Machine-learned estimates follow: all values approximate what the named method would give, and none is a calculation or measurement. Some random noise has been added.

With the surrogate r2SCAN functional, the interface segregation energy (referenced to the dopant inside the semiconductor, negative if the best interface site attracts it) for the In_Si substitutional defect at the interface between Ca and Si(001) (remark: an idealized interface) works out to about -1.8 eV.
The solute segregation energy (energy with the dopant at its preferred interface site less that with it in the semiconductor) obtained with surrogate r2SCAN for C on a host lattice site in the interfacial region of Y/Si(110) (remark: an idealized interface) is about -0.74 eV.
The segregation energy per atom (most stable interface position minus a position inside the semiconductor) obtained with surrogate r2SCAN for the Yb (fcc)/Si(110) heterointerface hosting one Ge atom in place of a host Si atom (remark: an idealized interface) is about -0.2 eV.
Our surrogate r2SCAN estimate of the interfacial dopant segregation energy for the B interstitial placed at the V3Ge (relaxed from COD 1538974)-on-Si(001) interface (remark: an idealized interface) is -3.5 eV.
The surrogate r2SCAN value of the bulk-to-interface transfer energy (dopant energy at the best interface site minus that in the semiconductor) for the C-on-Si substitution at the Ni2B/Si(111) interface (remark: an idealized interface) is -0.85 eV.
The surrogate r2SCAN functional places the energy of segregation (dopant at the optimal interface site minus dopant in the semiconductor) for the F_i defect at the interface that Si(111) forms with TiB2 (remark: an idealized interface) at -1.0 eV.
The table lists the surrogate r2SCAN segregation energy (negative when the best interface site is more stable than a site inside the semiconductor) for the In (body-centred tetragonal)/Si(110) heterointerface hosting the Mg-on-Si substitution (remark: an idealized interface) as about -2.0 eV.
For a system consisting of a substitutional Ga atom at the Ca/SiGe(001) interface (remark: an idealized interface), the surrogate r2SCAN bulk-to-interface transfer energy (dopant energy at the best interface site minus that in the semiconductor) is -1.17 eV.
In the surrogate r2SCAN description of In on a host lattice site at the Si(111) face beneath a layer of Ca2N (remark: an idealized interface), the segregation energy (best interface site versus semiconductor bulk, negative values favour pile-up) is -1.01 eV.
Entry for an interstitial vanadium atom at the Si(110) face beneath a layer of IrSi (remark: an idealized interface): surrogate r2SCAN interfacial segregation energy = about -2.0 eV.
If you need the interfacial segregation energy for an interstitial Pd atom at the interface between EuSi2 and Si(001) (remark: an idealized interface), surrogate r2SCAN gives -2.8 eV.
The surrogate r2SCAN data give the interface segregation energy for an interstitial Al atom at the interface between ErSi (CrB type) and SiGe(001) (remark: an idealized interface) as about -2.22 eV.
At the surrogate r2SCAN level, the segregation energy per atom (most stable interface position minus a position inside the semiconductor) for Pt2Si on Si(110) with one Co atom in an interstitial position at the interface (remark: an idealized interface) is -1.1 eV.
With exchange and correlation described by surrogate r2SCAN, the minimum segregation energy (interface minus semiconductor interior, at the most favourable site) for Sn substituting for Si in the interfacial region of HfMo2/Si(001) (remark: an idealized interface) is -0.4 eV.
For reference, the surrogate r2SCAN segregation energy (dopant energy at the best interface site minus that inside the semiconductor) for the Be-on-Ge substitution sitting between the NiSi film and the Ge(110) surface (remark: an idealized interface) is -0.6 eV.
